The ML-estimated polycrystalline shear modulus of Sc7Ge is of order 32.5 GPa. The ML-estimated polycrystalline shear modulus of In2SrY2O7 is of order 78 GPa. The ML-estimated polycrystalline shear modulus of Cs3Be3H2C2Cl13 is of order 5.8 GPa. The ML-estimated polycrystalline shear modulus of Cu3Zn4 is of order 38.8 GPa.